Predictions of a model fitted to DFT for real and hypothetical materials:

ML-DFT-r2SCAN gives Nb2CrPd9 (P4/mmm) a Drude plasma energy ħΩ_p of 2.41 eV. ML-DFT-r2SCAN gives Pt2Si on AlSb(110) an interface energy E_int of 0.14 J/m². ML-DFT-r2SCAN predicts that Mn2Zn13 (P-1) has an estimated E_gap of 0.00 eV. ML-DFT-r2SCAN predicts that a neutral oxygen-site vacancy in Hg2PdO2 (Immm) (O-rich) has an energy of formation of 1.48 eV. ML-r²SCAN with HSE06 band edges gives the interface between LaRh2 and 3C-SiC(110) (remark: this method failed a lab check) a Schottky barrier height for electrons of 0.72 eV. ML-r²SCANh predicts that Na2Sn2TeS2 (F222) has an ε∞ of 7.89. ML-r²SCAN+rVV10 predicts that a-Nb-Sn-Al-O (cation ratio Nb:Sn:Al = 72:19:9) (remark: a learned potential made the glass) has a mass per unit volume of 4.57 g cm⁻³. ML-DFT-r2SCAN gives MgIn3Al3 (P21/m) a Drude plasma energy ħΩ_p of 7.92 eV. ML-DFT-r2SCAN gives a single chromium impurity atom in beta-Ti an enthalpy of solution from the pure element of 0.29 eV. ML-r²SCAN+rVV10 gives In2WO5(O2) (P4/nmm) a formation energy of -1.62 eV/atom. ML-G0W0 with spin-orbit coupling gives HfGe2O6 (C2/c) an estimated E_gap of 7.01 eV. ML-r²SCAN+rVV10 gives titanium nitride (001) bonded to baddeleyite-structured hafnium oxide (001) (remark: this method failed a lab check) a work of separation W_sep of 1.40 J/m². ML-DFT-HSE06 gives the (11-2) facet of ZnNiO2 (C2/m) (from the bulk band edges) an IP of 5.77 eV. ML-DFT-r2SCAN predicts that CaEuH2Cl2 (P4mm) has an electron effective mass of 0.66 m_e. ML-DFT-r2SCAN predicts that HfBGa2 (P4/mmm) has a formation energy of -0.33 eV/atom. ML-DFT-r2SCAN gives amorphous SiO2/HfO2 with a mixed-oxide dipole layer (75% Th, 25% Sm) (remark: a learned potential made the glass; this method failed a lab check; the HfO2 is largely crystalline) a ΔVth of -0.405 V.